Surrogate-model predictions

rock-salt TiN, W_N–V_N complex
functional: ML-r2SCAN
migration barrier: 3.79 eV

TiC (Fm-3m), Au(Ti) diffusing via V(Ti), rock-salt
functional: ML-estimated r2SCAN
migration barrier: 5.24 eV

GaSb (F-43m), vacancy-mediated Si diffusion, zinc-blende, on Ga's site, paired with a vacancy of Ga, charge -2
functional: ML-r2SCAN
diffusion barrier: 1.84 eV

HfO2, interstitial Br atom in the +3 charge state, monoclinic
functional: ML-r2SCAN
energy barrier for diffusion (excluding formation): 2.43 eV

GeO2 (P42/mnm), B atom at an interstitial site, q = +3, rutile
functional: surrogate r2SCAN
migration barrier: 1.04 eV

wurtzite ZnO, interstitial Mo, q = +4
functional: ML-predicted r2SCAN
long-range migration barrier: 1.36 eV

GaP, mobile interstitial Zr [+4], zinc-blende
functional: ML-predicted r2SCAN
migration barrier: 2.28 eV

WSe2, interstitial H carrying total charge -1, bulk 2H
functional: ML-r2SCAN
kinetic barrier to long-range diffusion: 0.97 eV

Y3Al5O12, 0 state of S on O moving with a neighbouring V_O, garnet
functional: estimated HSE06
migration barrier: 3.78 eV

zinc-blende ZnSe, +3 state of interstitial Sb
functional: estimated r2SCAN
diffusion barrier: 1.13 eV

fcc Pt, vacancy-assisted As on Pt sites (with V_Pt)
functional: ML-r2SCAN
migration energy: 0.81 eV

zinc-blende ZnS, substitutional I on the S sublattice diffusing with a S vacancy carrying total charge +1
functional: ML-r2SCAN
energy barrier for diffusion (excluding formation): 2.6 eV

SnO2, W_i in the +2 charge state, rutile
functional: surrogate HSE06
migration barrier: 1.48 eV

AlAs, interstitial Br with charge +1, zinc-blende
functional: surrogate r2SCAN
migration energy: 1.3 eV

hafnon, HfSiO4, Te on O moving with a neighbouring V_O in the 0 charge state
functional: surrogate r2SCAN
activation energy for migration: 4.43 eV

LaAlO3 (R-3c), +2 state of the Ca interstitial, rhombohedral
functional: ML-HSE06
migration barrier: 1.56 eV

SiC, vacancy-assisted La on C sites (with V_C) with charge +3, 3C
functional: estimated r2SCAN
migration energy: 5.65 eV

TaC (Fm-3m), substitutional Te on the C sublattice diffusing with a C vacancy, rock-salt
functional: ML-predicted r2SCAN
kinetic barrier to long-range diffusion: 4.83 eV

Al2O3 (R-3c), vacancy-mediated rhenium diffusion, corundum, on Al's site, paired with a vacancy of Al, charge -2
functional: ML-predicted HSE06
migration barrier: 2.95 eV

NiSi (Pnma), H atom at an interstitial site, orthorhombic
functional: ML-estimated r2SCAN
kinetic barrier to long-range diffusion: 0.51 eV

Ga2O3 (C2/m), He on interstitial sites carrying total charge 0, β-phase
functional: ML-r2SCAN
migration energy: 0.54 eV

bulk hexagonal BN, interstitial I in charge state +1
functional: ML-HSE06
migration barrier: 0.22 eV

ZnTe, -1 state of Ta substituting Zn and migrating via a Zn vacancy, zinc-blende
functional: ML-HSE06
diffusion barrier: 1.54 eV

wurtzite BeO, Se_int with charge -2
functional: estimated r2SCAN
migration energy: 1.24 eV

Cu2O, K interstitial [+1], cuprite
functional: ML-HSE06
diffusion barrier: 0.23 eV

LiTaO3, Se_int carrying total charge 0, rhombohedral
functional: ML-estimated r2SCAN
energy barrier for diffusion (excluding formation): 0.84 eV

monoclinic ZrO2, interstitially diffusing Zn carrying total charge +2
functional: estimated r2SCAN
rate-limiting migration barrier: 2.16 eV

MgO, Mg-site Y with an adjacent Mg vacancy with charge -1, rock-salt
functional: estimated r2SCAN
kinetic barrier to long-range diffusion: 2.81 eV

SnO (P4/nmm), vanadium migration by the interstitial mechanism, tetragonal, charge +2
functional: ML-estimated r2SCAN
migration barrier: 1.08 eV

β-Si3N4, Ti in interstitial configuration with charge +3
functional: ML-predicted r2SCAN
diffusion barrier: 0.7 eV

In0.5Ga0.5As, with In and Ga in alternate (001) planes (the real alloy is mostly random), Hf_i^+2
functional: ML-r2SCAN
energy barrier for diffusion (excluding formation): 1.24 eV

InGaZnO4 (P2/m), diffusing As interstitials in charge state +5, ordered crystalline
functional: surrogate r2SCAN
kinetic barrier to long-range diffusion: 2.1 eV